# Machine-learning estimates (not first-principles results)

formula  symmetry  system  method  remark  result
In<sub>2</sub>PtBi<sub>2</sub>  R-3m, #166  -  ML-DFT (r2SCAN)  -  reflectivity at 633 nm 65 %
Mg2YCu2NbO8  P4/mmm  -  ML-DFT (r2SCAN)  -  Curie-Weiss temperature θ<sub>CW</sub> -262 K
SrPd<sub>4</sub>Al<sub>2</sub>  Immm, #71  -  ML-DFT (r2SCAN)  -  absorption cross section per particle volume (C<sub>abs</sub>/V) for a small sphere immersed in water, 400 to 700 nm 22 μm²/μm³
SrIr<sub>3</sub>Ga<sub>4</sub>  P4/mmm, #123  -  ML-DFT (r2SCAN)  -  binding energy per atom relative to free atoms (SOC included) 4.5 eV atom⁻¹
wadeite (K<sub>2</sub>ZrSi<sub>3</sub>O<sub>9</sub>)  -  Nb-on-Zr substitution (Nb<sub>Zr</sub>)  ML-r2SCAN with HSE06 band edges  further charges may be stable  (0/−) level's depth below the conduction band minimum 1.1 eV
V<sub>5</sub>Rh<sub>4</sub>Ir  P4/mmm, #123  -  ML-DFT (r2SCAN)  -  interband imaginary permittivity ε″ at 2 eV 39
Ac<sub>8</sub>Ce<sub>4</sub>Zn<sub>3</sub>Cu<sub>3</sub>Pd<sub>2</sub>Au<sub>4</sub>  P-1, #2  -  ML-DFT (r2SCAN)  -  binding energy per atom relative to free atoms (SOC included) 3.9 eV atom⁻¹
Cd3In10Si2Te20  Pmm2  -  ML-r2SCAN+rVV10 shifted to the HSE06 gap  -  index of refraction at 589 nm 3.4
Ba<sub>3</sub>In<sub>2</sub>Sc<sub>4</sub>  C2/m, #12  -  ML-DFT (r2SCAN)  -  minimum plasma energy ħω_p 0.9 eV
Mg<sub>2</sub>NiIn<sub>3</sub>  P6<sub>3</sub>/mmc, #194  -  ML-DFT (r2SCAN)  -  volume 20 Å³ per atom
Y<sub>9</sub>Ga<sub>2</sub>Ge<sub>3</sub>N<sub>15</sub>  Pmmm, #47  -  ML-DFT (r2SCAN)  -  vibrational free energy at 600 K -52 meV/atom
La<sub>3</sub>CoPt  P2<sub>1</sub>/c, #14  -  ML-DFT (r2SCAN)  -  minimum plasma energy ħω_p 1.6 eV
La9Co6Ru3W2  Pmmm  -  ML-DFT (r2SCAN)  -  absorption cross section per particle volume (C<sub>abs</sub>/V) for a small sphere immersed in water, 400 to 700 nm 12 μm²/μm³
hexagonal BeO(10-10)/cubic PbTiO<sub>3</sub>(100) interface  -  -  ML-r2SCAN+rVV10 with HSE06 band edges  -  conduction band discontinuity ΔE<sub>c</sub> (positive if higher in BeO) 5.5 eV
cubic BaTe(100) with a cubic ZrRu(100) overlayer  -  -  ML-r2SCAN+rVV10 with HSE06 band edges  this method failed a lab check  hole barrier height 1.7 eV
LaZnIn<sub>2</sub>  I4/mmm, #139  -  ML-DFT (r2SCAN)  -  interband imaginary permittivity ε″ at 1.25 eV 50